Estimates for ideal, clean interfaces

ML-estimated r2SCAN+rVV10 predicts that the SrO<sub>2</sub> (001) (I4/mmm)/BaTe<sub>3</sub> (001) (P-42<sub>1</sub>m) interface has a work of separation of 0.2 J/m2.
ML-estimated r2SCAN+rVV10 predicts that Pnma IrGe(001) on Pmc21 AlGaN2(100) [wurtzite (11-20)] (remark: this method failed a lab check: work of separation) has a work of separation of 2.3 J/m2.
ML-estimated r2SCAN+rVV10 gives the PtGe<sub>2</sub> (101) (Pnnm)/AlP (110) (F-43m) interface (remark: this method failed a lab check: work of separation) a work of separation of 1.4 J/m2.
ML-estimated r2SCAN+rVV10 gives the ScGe (010) (Cmcm)/TiSb<sub>2</sub> (101) (I4/mcm) interface a work of separation of 1.6 J/m2.